compound & space group & case & theory & remark & result \\
\hline
Y3InS6 (110) surface & #36 & - & ML-r2SCAN+rVV10 & - & valence band maximum below the vacuum level 5.95 eV \\
Ti4BiIr5 & #164 & - & ML-r²SCAN & - & bare plasma frequency ω_pl 3.43 eV \\
TiV4Al (102) surface & #123 & - & ML-DFT-LDA & - & surface energy σ 2.56 J/m^2 \\
ZrHfP & Pnma & - & ML-r2SCAN+rVV10 & - & predicted energy gap 0.00 eV \\
Ag3AsSe4 & #31 & Ag vacancy (V_Ag) diffusion, ion charge: 1, path: the easiest & ML-r2SCAN on a learned potential's paths & - & migration barrier 0.32 eV \\
HfSnCl6 & R-3 & - & ML-HSE & - & predicted energy gap 3.71 eV \\
In0.5625Ga0.4375As0.3125P0.6875/In0.25Al0.75As0.4375Sb0.5625 on InP(001) & - & - & ML-HSE06+SOC & this method failed a lab check & CBO (In0.25Al0.75As0.4375Sb0.5625 − In0.5625Ga0.4375As0.3125P0.6875) 0.66 eV \\
rhombohedral RbSmSe2(10-14) with a hexagonal Zr(0001) overlayer, fit 2 & - & - & ML-r2SCAN+rVV10 with HSE06 band edges & this method failed a lab check; 4f levels left out & n-type Schottky barrier 0.26 eV \\
WB2 & #191 & interchange of one B atom and one W atom, charge: 0 & ML-r²SCAN & - & ΔE for site exchange of a nearby atom pair 5.53 eV \\
CuZn(110)/orthorhombic perovskite-type LaScO3(010) interface & - & - & ML-r2SCAN+rVV10 with HSE06 band edges & - & n-type Schottky barrier 3.01 eV \\
BaAu2Si2 & #70 & - & ML-r²SCAN & - & bare plasma frequency ω_pl 3.32 eV \\
Mo3Tl deposited on a-HfO2 & - & - & ML-r²SCAN & a learned potential made the glass; this method failed a lab check & WF_eff 3.96 eV \\
amorphous As23Te30Se47 (at.%) & - & - & an ML model of a learned potential & - & mass density 4.78 g/cm^3 \\
Mn5Ga2B2 & Cmce & - & ML-r²SCAN & - & room-temperature resistivity 75 μΩ-cm \\
Hf2Cu/ZnSe(001) contact & - & - & ML-r²SCAN & - & specific interface energy γ_i -0.04 J/m^2 \\
Ni3SnTe5 & #10 & - & ML-r²SCAN & - & bare plasma frequency ω_pl 3.32 eV \\